Estimates from a network trained on simulations for possibly hypothetical materials (not calculations):

ML-r²SCAN run on NiCu2Zn3 (P4/mmm) finished: longitudinal acoustic velocity = 4.8 km s⁻¹
ML-r2SCAN+rVV10 run on BiMgO2Cl (P21/m) finished: longitudinal acoustic velocity = 3.8 km s⁻¹
ML-r2SCAN+rVV10 run on C12I12BiCl3N2 (P-1) finished: longitudinal acoustic velocity = 2.1 km s⁻¹
ML-r²SCAN run on Zr6RhGa2 (P-62m, no. 189) finished: longitudinal acoustic velocity = 5.1 km s⁻¹